Rough figures, taken from calculations and perturbed at random.

The short answer is that the approximate PBE0 E_b (isolated defects minus complex) for (Cl_O–Zn_Ga)^{+2} from Cl_O^{+1} + Zn_Ga^{+1} for Zn_Ga-Cl_O in beta-gallia (C2/m, no. 12) is 0.1 eV.
Within the approximate r2SCAN approximation, the impurity energy at the interface relative to the Si interior for the Si0.5Ge0.5/Si(110) heterostructure with an interfacial Ge or Si atom replaced by Be (1.19×10¹⁴/cm²) (remark: the alloy is an ordered stand-in) takes the value about -0.6 eV.
The short answer is that the approximate r2SCAN ε(0/+1) − E_v for Li_i-Mn_Ga in gallium(III) nitride is about 0.49 eV.
Next is I4/mmm TiH2(101) on Pbca HfO2(001) (remark: this method failed a lab check: a barrier's change between two metals on one substrate), where approximate r2SCAN+rVV10 with HSE06 band edges puts the n-type barrier height at 0.77 eV.
What does approximate r2SCAN+rVV10 with HSE06 band edges give for the E_c(InSe) - E_c(PrNbO4) of P63/mmc InSe(0001) on C2/c PrNbO4(22-1) (remark: 4f levels left out)? -2.24 eV.
In this work, the interfacial segregation energy relative to bulk GaN for Cl as an interstitial at the interface of In0.25Ga0.75N on GaN(0001) (2.85×10¹⁴ per cm²) at the approximate HSE06 level is about -1.21 eV.
The impurity energy at the interface relative to the Ge interior for tin occupying the germanium site at the interface of GaAs grown on (001)-oriented germanium (1.55×10¹⁴/cm²), according to approximate HSE06, is about -0.22 eV.
The approximate LDA (Quantum ESPRESSO, on a learned potential's structure) data give the per-defect segregation energy for Cu Σ5(310) GB (C_i at site 2, C_Cu at the expanded site, S_Cu at the compressed site) as about -1.0 eV.
With the approximate HSE06 functional, the ε(−1/+1) − E_v for H_i in cadmium telluride works out to 1.3 eV.
For Li_Al-Ga_Al in aluminum nitride, the ε(−1/0) − E_v at the approximate r2SCAN level of theory is about 1.09 eV.
